# Surrogate-model predictions for real and hypothetical materials (not first-principles results)

With ML-r²SCAN+rVV10, we obtain for BiInSe3 (P21/m) a mean electron mass of 0.28 electron masses.
Calculations on the Ni(001)/BaO-ended BaTiO3(001) interface with ML-r²SCAN+rVV10 with HSE06 band edges yield an electron barrier of 1.21 eV.
With ML-r²SCAN+U, we obtain for Zn2Ti3O8 (P-3m1) a hole mass of 2.32 m_e.
Calculations on Na2B12H12 (Pmn21) with ML-r2SCAN yield an electronic permittivity of 2.64.
With ML-r²SCAN+rVV10, we obtain for P63/mmc Mg(0001) on P-6m2 WC(10-10) (remark: this method failed a lab check) a work of separation of 2.89 J/m².
Calculations on ordered Cd0.75Hg0.25S (Pmn21) with ML-r²SCAN+rVV10 yield a shear modulus of 14.8 GPa.
With ML-r²SCAN with HSE06 band edges, we obtain for ZrNi2Ga on AlN(000-1) (remark: this method failed a lab check) an electron barrier of 2.37 eV.
Calculations on Fm-3m BaO(100) on I-42d CuGaS2(110), fit 2 with ML-r²SCAN+rVV10 with HSE06 band edges yield a valence offset (film less substrate) of -0.31 eV.
Calculations on dilute-limit Ag incorporation in Al (Fm-3m) with ML-r2SCAN yield a heat of solution from its element of 0.21 eV.
With ML-r2SCAN, we obtain for amorphous (ZnO)0.54(Ga2O3)0.248(In2O3)0.212 (remark: a learned potential made the glass) a static dielectric constant of 13.5.
Calculations on Ag3Sn4Se8 (R-3m) with ML-r²SCAN+rVV10 (remark: without LO-TO splitting) yield a top optical phonon of 192 cm⁻¹.
With ML-r²SCAN+rVV10, we obtain for amorphous (MgO)0.701(Al2O3)0.169(La2O3)0.13 (remark: a learned potential made the glass) a Young's modulus of 109 GPa.
Calculations on Cs4PbZn3F12 (Amm2) with ML-r2SCAN yield an energy of formation of -2.79 eV per atom.
With ML-r2SCAN, we obtain for Tc3Au in contact with a-ZrO2 (remark: a learned potential made the glass; this method failed a lab check) an effective work function of 4.38 eV.
Calculations on the Na(110)/SrHfO3(001) interface with ML-r²SCAN+rVV10 with HSE06 band edges yield an electron barrier of 1.10 eV.
Calculations on the Cr(110)/Si-ended Mo5Si3(110) interface with ML-r²SCAN+rVV10 (remark: this method failed a lab check) yield a work of separation of 3.98 J/m².
Calculations on MnSO4·5H2O (P-1) with ML-r²SCAN+U+rVV10 and HSE06 yield an electronic permittivity of 2.32.
Calculations on amorphous (Ga2O3)0.333(MgO)0.36(ZnO)0.307 with ML-r²SCAN+rVV10 (remark: a learned potential made the glass) yield a density of 4.72 g/cm³.
With ML-r2SCAN, we obtain for EuBe9Si2 (I41/amd) a shear modulus of 105 GPa.
Calculations on amorphous Ge35C65 (density 2.726 g/cm³) with ML-r²SCAN+rVV10 (remark: a learned potential made the glass) yield a Young's modulus of 239 GPa.
With ML-HSE06 + spin-orbit coupling, we obtain for In0.3125Ga0.6875As/Ga0.125Al0.875As on ZnSe(001) (remark: this method failed a lab check) a hole barrier from the first layer into the second of 0.63 eV.
Calculations on CuCo2O6 (P42/mnm) with ML-r2SCAN yield a bulk modulus of 231 GPa.
Calculations on the interface of In0.625Al0.375As0.8125Sb0.1875 with InxGa1−xAs (x = 0.25) (substrate: In0.75Al0.25As(001)) with ML-HSE06 + spin-orbit coupling (remark: this method failed a lab check) yield an electron barrier from the first layer into the second of -0.34 eV.
With ML-r²SCAN+rVV10, we obtain for C14H8N6S4Th (P21212) a hole mass of 6.8 m_e.